{"formula": "cubic ScPdPtIn", "sg": "No. 216", "xc": "ML-DFT (r2SCAN)", "states at Fermi level with spin-orbit coupling [per eV per atom]": 0.438}
{"formula": "monoclinic Ti₈SiBi₂", "sg": "No. 12", "xc": "ML-DFT (r2SCAN)", "states at Fermi level with spin-orbit coupling [per eV per atom]": 0.556}
{"formula": "orthorhombic Pt₂Al₃Co₃", "sg": "No. 71", "xc": "ML-DFT (r2SCAN)", "states at Fermi level with spin-orbit coupling [per eV per atom]": 0.270}
{"formula": "rhombohedral Y₈Si₃BiTe₄", "sg": "No. 166", "xc": "ML-DFT (r2SCAN)", "states at Fermi level with spin-orbit coupling [per eV per atom]": 0.193}